Surrogate-model predictions for possibly hypothetical materials (not calculations):

Within ML-DFT-r2SCAN, the (212) facet of CaY4Zn5 [#123] is found to have an E_vac − E_F of 3.28 eV.
Within ML-r²SCAN+rVV10, the (100) surface of In16As15N [I-43m] is found to have an E_vac − E_F of 4.73 eV.